Surrogate-model predictions

With ML-estimated HSE06, we obtain for Re at a site normally held by Hf paired with the Si_Hf substitutional defect at nearest-neighbour distance in polar orthorhombic HfO2 a pair binding energy at total charge -3 of 0.21 eV.
Calculations on the Nb_La-V_Al pair in rhombohedral LaAlO3 (R-3c) with estimated HSE06 yield a binding energy (Fermi level at the valence band's top) of -0.3 eV.
With ML-HSE06, we obtain for one Hf atom in place of a host Zn atom immediately neighbouring the K interstitial in zinc-blende ZnSe a binding energy in the neutral charge state of 0.2 eV.
With surrogate r2SCAN, we obtain for Nb_Zn bound to a nearest-neighbour Zn vacancy carrying total charge -2 in ZnS (zinc-blende) a hopping barrier for long-range diffusion of 1.66 eV.
Calculations on the nearest-neighbour pair of interstitial Ge and a single B atom replacing Ge in zinc-blende SiGe (an ordered alloy) with surrogate HSE06 yield a reaction energy gain for B_Ge(-1) + Ge_i(0) → B_Ge–Ge_i(-1) of 0.59 eV.
Calculations on Mg at a site normally held by B next to I at a site normally held by As in zinc-blende BAs with surrogate HSE06 yield a complex binding energy for total charge +1 of 1.37 eV.
Calculations on O substituting for N paired with Sr in place of one B atom in zinc-blende BN with ML-estimated HSE06 yield a complex binding energy, O_N(-1) + Sr_B(-1) → O_N–Sr_B(-2) of 2.12 eV.
Calculations on one As atom in place of a host Zr atom and Y at a site normally held by Zr on neighbouring sites in monoclinic ZrO2 with ML-HSE06 (remark: shallow levels aren't counted) yield a transition level below conduction band (0/-2) of 1.83 eV.
Calculations on zirconium at an aluminum site next to a nickel atom at an interstitial site in α-Al2O3 with ML-HSE06 yield a binding energy (positive if they attract) (Fermi level at mid-gap) of 0.26 eV.
Calculations on C substituting Te and migrating via a Te vacancy in charge state -2 in zinc-blende CdTe with surrogate r2SCAN yield a migration barrier of 1.85 eV.
Calculations on the F_N-O_i pair in wurtzite GaN (P63mc) with ML-predicted HSE06 yield a binding energy of the complex formed via F_N(+2) + O_i(0) → F_N–O_i(+2) of 0.68 eV.
With ML-estimated HSE06, we obtain for a complex of Mn on the Ce sublattice and the O vacancy at nearest-neighbour separation in ceria (CeO2) (Fm-3m) (remark: shallow levels aren't counted) a ε(+3/+2) referenced to the valence band edge of 0.93 eV.
With ML-estimated HSE06, we obtain for the Na_Ge-Si_Ge complex in rutile GeO2 (remark: shallow levels aren't counted) a distance of the -1/-2 level below the conduction band of 2.27 eV.
Calculations on the first-neighbour pair formed by a single Sr atom replacing In and the Cu-on-Ga substitution in In0.5Ga0.5As, with In and Ga in alternate (001) planes (the real alloy is mostly random) with ML-predicted HSE06 yield a pair binding energy (Cu_Ga(-1) + Sr_In(-1) → Cu_Ga–Sr_In(-2)) of -0.14 eV.
With surrogate HSE06, we obtain for the interstitial S atom in the -2 charge state in bixbyite Y2O3 a long-range migration barrier of 1.66 eV.
Calculations on platinum migration by the interstitial mechanism in Ga2O3 (C2/m) (β-phase, charge +1) with ML-r2SCAN yield a long-range migration barrier of 0.61 eV.
Calculations on Cl on O's site next to Ge on Zr's site in zircon-type ZrSiO4 with estimated HSE06 (remark: shallow levels aren't counted) yield a transition level above valence band (+1/-1) of 4.34 eV.
With ML-estimated HSE06, we obtain for gallium replacing a silicon atom next to a cobalt atom at an interstitial site in 4H-SiC a neutral complex dissociation energy of 3.05 eV.
Calculations on the Mg_Zn-Si_O pair in wurtzite ZnO with ML-estimated HSE06 (remark: shallow levels aren't counted) yield a transition level above valence band (+2/+1) of 1.04 eV.
Calculations on a nearest-neighbor pair of an Y_Ti substitution and rhenium in place of one titanium atom in tetragonal SrTiO3 (I4/mcm) with ML-HSE06 (remark: shallow levels aren't counted) yield a thermodynamic charge transition level (+1/0) from the valence band of 2.62 eV.
Calculations on the Nb_Si-V_O pair in α-quartz SiO2 with ML-estimated HSE06 yield a binding energy (positive if they attract) (Nb_Si(+1) + v_O(+2) → Nb_Si–v_O(+3)) of -0.73 eV.
With ML-predicted HSE06, we obtain for S(i) with charge -2 in AlAs (zinc-blende) a migration energy of 1.28 eV.
Calculations on the Ta-on-Zr substitution and As occupying one O site on neighbouring sites in HfZrO4 (Pc) (an ordered alloy) with estimated HSE06 (remark: shallow levels aren't counted) yield a E(+8/+6) − E_VBM of 0.93 eV.
With ML-HSE06, we obtain for a nearest-neighbor pair of I replacing an O atom and C substituting for O in bixbyite In2O3 (Ia-3) a binding energy (Fermi level at mid-gap) of -1.08 eV.